Neural-network predictions for real and hypothetical materials (not calculations).

Q: What does ML-r2SCAN give for the (001) face of KInLu2O5 (space group I4/mcm)?
A: The ionization energy is 3.14 eV.

Task: estimate the ML-r2SCAN result for CsLaPdO3 (space group C2/m).
Answer: static dielectric constant 14.1